Surrogate-model predictions

| formula | symmetry | case | functional | remark | result |
|---|---|---|---|---|---|
| monoclinic ZrO2 | P21/c | nearest-neighbour configuration of a single Cd atom replacing Zr and the Zr monovacancy | ML-predicted HSE06 | shallow levels aren't counted | ε(-4/-6) above the valence band maximum 2.51 eV |
| m-HfO2 | - | defect pair of substitutional indium on the hafnium site and vanadium in an interstitial position | ML-estimated HSE06 | - | association energy ((In_Hf-vanadium_i)^2- formed from In_Hf^1- + vanadium_i^1-, energy released on pairing) 0.17 eV |
| θ-Al2O3 | - | interstitial Mn next to interstitial Na | ML-predicted HSE06 | - | complex binding energy, Mn_i(-1) + Na_i(+1) → Mn_i–Na_i(0) 1.1 eV |
| SiC | F-43m | Sn hopping via vacancies, 3C, on Si's site, paired with a vacancy of Si, charge 0 | ML-estimated r2SCAN | - | migration barrier 5.72 eV |
| SiO2 | P3221 | 0 state of the Bi interstitial, α-quartz | surrogate r2SCAN | - | kinetic barrier to long-range diffusion 0.43 eV |